Estimates for ideal, clean interfaces

Compound, Functional, Remark, W_sep [J/m²]
interface between Hf(0001) and LaInO3(100), ML-predicted r²SCAN+rVV10, this method failed a lab check: a work of adhesion's change between two substrates, 3.9
monoclinic Ir4Si5(001)/hexagonal InN(10-10) junction, ML-predicted r²SCAN+rVV10, this method failed a lab check: work of separation, 3.5
interface between Rh(111) and brookite-structured TiO2(001), ML-predicted r²SCAN+rVV10, this method failed a lab check: a work of adhesion's change between two substrates, 1.5
tetragonal Cu2ZnSnSe4(001)/tetragonal LaOCl(001) junction, ML-predicted r²SCAN+rVV10, -, 0.5
body-centered cubic Nb(110)/orthorhombic PdGe(101) junction, ML-predicted r²SCAN+rVV10, -, 3.6
tetragonal Zr3Te(101)/tetragonal Pt2Si(112) junction, ML-predicted r²SCAN+rVV10, -, 3.3
tetragonal AuI(001)/hexagonal MoS2(0001) junction, ML-predicted r²SCAN+rVV10, -, 0.2
orthorhombic TiGe2(111)/trigonal HfS2(0001) junction, ML-predicted r²SCAN+rVV10, this method failed a lab check: work of separation, 0.4
Fm-3m HfO2(110) on R-3m BaTiF6(01-12), ML-predicted r²SCAN+rVV10, -, 2.1
Mn5Si3-type Y5Si3(10-10)/monoclinic Sr2Ru3O10(100) junction, ML-predicted r²SCAN+rVV10, -, 4.5
C2/m Ni3Sn4(001) on Pnnm Pd2B(101), ML-predicted r²SCAN+rVV10, -, 2.4
C49 ZrSi2(021)/cubic ZnSe(110) junction, ML-predicted r²SCAN+rVV10, this method failed a lab check: work of separation, 0.8
cubic BAs(111)B/tetragonal CdAs2(110) junction, ML-predicted r²SCAN+rVV10, -, 0.8
cubic ScSe(100)/rock-salt ThGe(100) junction, ML-predicted r²SCAN+rVV10, -, 0.9
rutile-type IrO2(100)/rock-salt NbN(100) junction, ML-predicted r²SCAN+rVV10, -, 3.8
cubic Mo3Si(100)/γ-Ni(110) junction, ML-predicted r²SCAN+rVV10, -, 4.9
body-centered cubic V(100)/tetragonal NbP(001) junction, ML-predicted r²SCAN+rVV10, -, 4.6
Ia-3 La2O3(110) on F-43m AlP(110), ML-predicted r²SCAN+rVV10, -, 2
chalcopyrite MgGeP2(101)/orthorhombic Na3AgO2(110) junction, ML-predicted r²SCAN+rVV10, -, 1.6
C2/m Y2Si2O7(110) on I4/mmm K2MgH4(001), ML-predicted r²SCAN+rVV10, -, 0.6
hexagonal Ti(10-10)/CrB-type TaB(111) junction, ML-predicted r²SCAN+rVV10, -, 5
tetragonal AgInSe2(101)/rhombohedral Fe2O3(01-12) junction, ML-predicted r²SCAN+rVV10, -, 0.7
R-3m Sb(0001) on Fd-3m ZrW2(100), ML-predicted r²SCAN+rVV10, -, 2.8
orthorhombic MoP2(010)/orthorhombic BeSiN2(010) junction, ML-predicted r²SCAN+rVV10, this method failed a lab check: work of separation, 1.6